Estimated by a model fitted to DFT

4H-SiC, 0 state of the Fe_C-V_C pair
functional: ML-r2SCAN
migration energy: 4.44 eV